Approximate values: calculated results with some random noise added.

The value we adopt for the approximate r²SCAN lowest calculated energy vs. the NN pair (charge -1, separation 4.37 Å) of Be on Al's site next to Ga on Al's site in wurtzite AlN (P63mc) is 0.26 eV.
For a nitrogen–vacancy defect pair (N_O–V_O) in argutite (GeO2), the approximate r²SCAN lowest calculated energy vs. the NN pair (charge +1, separation 3.76 Å) is 0.43 eV.
For a sodium–vacancy defect pair (Na_Zn–V_O) in wurtzite ZnO (P6_3mc), approximate r²SCAN gives the lowest calculated energy vs. the NN pair (charge +1, separation 3.79 Å) as 0.75 eV.
According to approximate r²SCAN, the lowest calculated energy vs. the NN pair (charge -2, separation 4.34 Å) for a fluorine–vacancy defect pair (F_O–V_In) in bixbyite In2O3 (Ia-3) equals 0.89 eV.
System: an aluminum–germanium defect pair (Al_Si–Ge_Si) in 4H-SiC; functional: approximate r²SCAN; lowest calculated energy vs. the NN pair (charge -1, separation 4.36 Å): -0.13 eV.
